These calculated values have been blurred a little, so none is exact

{"compound": "2H-AlN", "system": "nearest-neighbor Ge_Al–V_Al pair", "method": "approximate HSE06 hybrid DFT", "E(0/1-) - E_VBM [eV]": 2.01}
{"compound": "HfO2", "space_group": "Pca21", "system": "Si on Hf's site next to Si on Hf's site", "method": "approximate HSE06 hybrid DFT", "binding energy Eb (neutral pair from neutral constituents, > 0 is attractive) [eV]": 0.53}